Crystal; Theory; Remark; Result
BaF2(110) grown on AlInP2(100) [zincblende (110)], lattice match 2; ML-r2SCAN+rVV10 with HSE06 band edges; -; valence band discontinuity ΔE_v (positive if higher in BaF2) -5.25 eV
MgSb2O6(100) grown on Al4CO4(110); ML-r2SCAN+rVV10 with HSE06 band edges; -; valence band discontinuity ΔE_v (positive if higher in MgSb2O6) -1.53 eV
BaHBr(001) grown on Mg3P2(100); ML-r2SCAN+rVV10 with HSE06 band edges; -; valence band discontinuity ΔE_v (positive if higher in BaHBr) -1.42 eV
LaYO3(100) grown on AlAs(110); ML-r2SCAN+rVV10 with HSE06 band edges; -; valence band discontinuity ΔE_v (positive if higher in LaYO3) -2.52 eV
ZnWO4(110) grown on GdGaO3(100); ML-r2SCAN+rVV10 with HSE06 band edges; 4f levels left out; valence band discontinuity ΔE_v (positive if higher in ZnWO4) -0.06 eV
Si(100) grown on InGa3N4(010) [wurtzite (11-20)]; ML-r2SCAN+rVV10 with HSE06 band edges; -; valence band discontinuity ΔE_v (positive if higher in Si) 1.50 eV
NaH(100) grown on SrSb2O6(10-11); ML-r2SCAN+rVV10 with HSE06 band edges; -; valence band discontinuity ΔE_v (positive if higher in NaH) 2.14 eV
Sn2S3(001) grown on K2S3(010); ML-r2SCAN+rVV10 with HSE06 band edges; -; valence band discontinuity ΔE_v (positive if higher in Sn2S3) -0.03 eV
GaSb(100) grown on OsAl2(001); ML-r2SCAN+rVV10 with HSE06 band edges; -; valence band discontinuity ΔE_v (positive if higher in GaSb) 0.69 eV
P41212 SiO2(101) on I4122 CdAs2(100); ML-r2SCAN+rVV10 with HSE06 band edges; -; valence band discontinuity ΔE_v (positive if higher in SiO2) -3.81 eV
CaMnO3(001) grown on trigonal SiO2(10-10); ML-r2SCAN+rVV10 with HSE06 band edges; -; valence band discontinuity ΔE_v (positive if higher in CaMnO3) 1.16 eV
CaNb2O6(100) grown on Mg3NF3(100); ML-r2SCAN+rVV10 with HSE06 band edges; -; valence band discontinuity ΔE_v (positive if higher in CaNb2O6) -1.47 eV
Pnnm PtO2(110) on P21/c TaON(100); ML-r2SCAN+rVV10 with HSE06 band edges; -; valence band discontinuity ΔE_v (positive if higher in PtO2) 0.36 eV
Ag2BaSnSe4(010) grown on SnO2(100); ML-r2SCAN+rVV10 with HSE06 band edges; -; valence band discontinuity ΔE_v (positive if higher in Ag2BaSnSe4) 3.41 eV
Ge2As2Te5(0001) grown on PbS(110), lattice match 3; ML-r2SCAN+rVV10 with HSE06 band edges; -; valence band discontinuity ΔE_v (positive if higher in Ge2As2Te5) -0.14 eV
PbTe(110) grown on ThO2(110); ML-r2SCAN+rVV10 with HSE06 band edges; -; valence band discontinuity ΔE_v (positive if higher in PbTe) 2.50 eV
P42/mnm MnO2(110) on I-42d CuGaSe2(101); ML-r2SCAN+rVV10 with HSE06 band edges; -; valence band discontinuity ΔE_v (positive if higher in MnO2) -1.08 eV
C2/c GdNbO4(010) on F-43m BN(110); ML-r2SCAN+rVV10 with HSE06 band edges; 4f levels left out; valence band discontinuity ΔE_v (positive if higher in GdNbO4) -1.81 eV
Bi2Al4O9(010) grown on CaNb2O4(010); ML-r2SCAN+rVV10 with HSE06 band edges; -; valence band discontinuity ΔE_v (positive if higher in Bi2Al4O9) -3.47 eV
Pnma SrHfO3(010) on Fm-3m K2Pt(110); ML-r2SCAN+rVV10 with HSE06 band edges; -; valence band discontinuity ΔE_v (positive if higher in SrHfO3) -2.46 eV
La3TaO7(100) grown on rhombohedral InSe(0001); ML-r2SCAN+rVV10 with HSE06 band edges; -; valence band discontinuity ΔE_v (positive if higher in La3TaO7) 0.61 eV
TiS2(0001) grown on ZrSe3(001), lattice match 2; ML-r2SCAN+rVV10 with HSE06 band edges; -; valence band discontinuity ΔE_v (positive if higher in TiS2) -0.04 eV
Sm2O2S(0001) grown on MnF2(101); ML-r2SCAN+rVV10 with HSE06 band edges; 4f levels left out; valence band discontinuity ΔE_v (positive if higher in Sm2O2S) 0.42 eV
CuAlSe2(101) grown on MgO2H2(0001); ML-r2SCAN+rVV10 with HSE06 band edges; -; valence band discontinuity ΔE_v (positive if higher in CuAlSe2) -0.23 eV
RbHoO2(0001) grown on Ba4Ta2O9(10-12); ML-r2SCAN+rVV10 with HSE06 band edges; 4f levels left out; valence band discontinuity ΔE_v (positive if higher in RbHoO2) 1.53 eV
P63/mmc TlInS2(0001) on P63/mmc WS2(0001); ML-r2SCAN+rVV10 with HSE06 band edges; -; valence band discontinuity ΔE_v (positive if higher in TlInS2) 1.05 eV
KErS2(10-14) grown on AlF3(10-14); ML-r2SCAN+rVV10 with HSE06 band edges; 4f levels left out; valence band discontinuity ΔE_v (positive if higher in KErS2) 5.94 eV
CuAlTe2(110) grown on InGaAs2(100) [zincblende (110)]; ML-r2SCAN+rVV10 with HSE06 band edges; -; valence band discontinuity ΔE_v (positive if higher in CuAlTe2) -0.18 eV
As2O5(100) grown on Ca2PI(0001), lattice match 2; ML-r2SCAN+rVV10 with HSE06 band edges; -; valence band discontinuity ΔE_v (positive if higher in As2O5) -3.46 eV
I-42d SiO2(001) on Pmc21 ScAlN2(110) [wurtzite (10-10)]; ML-r2SCAN+rVV10 with HSE06 band edges; -; valence band discontinuity ΔE_v (positive if higher in SiO2) -2.80 eV
PbS(111) grown on Mg2Si(111); ML-r2SCAN+rVV10 with HSE06 band edges; -; valence band discontinuity ΔE_v (positive if higher in PbS) -0.54 eV
Ca3BiN(110) grown on OsSb2(110); ML-r2SCAN+rVV10 with HSE06 band edges; -; valence band discontinuity ΔE_v (positive if higher in Ca3BiN) 0.84 eV